ML-r2SCAN+rVV10 predicts that K4Ca2SnP4 in Cc has an electron effective mass of 0.3 m_e.
ML-r²SCAN gives the (130) surface of Co2Pd in Cmcm a surface energy of 2.0 J/m2.
ML-r2SCAN+rVV10 with HSE06 band edges gives 1L SnS supported on V(110) (remark: this method failed a lab check) an electron barrier of 0.9 eV.
ML-r2SCAN+rVV10 predicts that GeS(100) with a HfS$_3$(001) overlayer, coincidence cell 2 (remark: this method failed a lab check) has a work of separation of 0.3 J/m².